{"compound": "melt-quenched amorphous Co₁₆C₁₃N₂₃H₄₈ (density 1.889 g/cm³)", "method": "ML-r2SCAN+rVV10", "remark": "a learned potential made the glass", "Young's modulus [GPa]": 75}
{"compound": "film of cubic LiBr(100) on TaN(101̄1) [P6̄2m]", "method": "ML-r2SCAN+rVV10", "remark": "this method failed a lab check", "work of separation [J/m²]": 0.8}
{"compound": "K₂Ca₂Br₇", "space_group": "No. 2", "method": "ML-r2SCAN+rVV10", "mean electron mass [m_e]": 10}
{"compound": "CaLa₄Ti₂HgO₁₂", "space_group": "No. 11", "system": "neutral v_Ti defect, Ti-rich growth conditions", "method": "ML-r2SCAN+U", "defect formation energy [eV]": 13.0}
{"compound": "TiAgAuZn", "space_group": "R-3m", "method": "ML-r2SCAN meta-GGA", "shear modulus [GPa]": 27}
{"compound": "(103) ordered Al₀.₅In₀.₅Se surface", "space_group": "No. 123", "method": "ML-r2SCAN+rVV10", "surface energy [J/m2]": 0.2}
{"compound": "CuNOF₄", "space_group": "No. 9", "method": "ML-r2SCAN+U", "energy of formation [eV/atom]": -1.2}
{"compound": "bilayer ZrNI", "method": "ML-r2SCAN+rVV10", "remark": "this method failed a lab check", "work of separation [J/m²]": 0.26}